Estimates, from a fitted model

# ML-estimated highest optical mode frequency [cm⁻¹]; ML-estimated formation enthalpy per atom [eV/atom]; ML-estimated Debye temperature [K]; ML-estimated melting point [K]
La2Si3Ni7O16 | 930 -2.3 541 1997
Zr2BSe | 521 -1.2 408 2263
Na3Ta9(TeO8)4 | 960 -2.5 362 1552
FeSi(OH)6 (P42/n) | 3111 -1.6 549 706
EuTiSe3 | 261 -1.7 215 1418
CuS2Cl | 429 -0.35 231 534
GaP0.79Sb0.21 | 369 -0.43 387 1400
TaTlMn3O9 | 773 -2.1 410 1551
LiNiB14 | 1126 -0.19 1068 1995
BaSiAs2 | 434 -0.77 233 1509
ZrZnIn | 230 -0.43 333 1554
K2Ni3F8 | 511 -2.5 431 1430
CdSi2BeAs4 | 500 -0.19 349 1301
Sr2B6H4O13 | 2672 -2.5 463 977
La2YO2 | 404 -2.5 230 1791
CeBr3S8 | 511 -0.64 168 618
In0.9Bi0.1 | 112 -0.06 111 400
GaP0.59As0.41 | 370 -0.47 392 1492
Pr3NdBi4O12 (R32) | 621 -2.5 282 1547
AsGa0.15In0.85 | 241 -0.30 251 1165
K2MnH9 | 1955 -0.12 347 597
Cs6AgBiPbBr12 | 179 -1.5 116 776
K2LiSc0.97Cr0.03F6 | 533 -3.6 431 1177
CaMn2Si2Ni | 377 -0.46 424 1410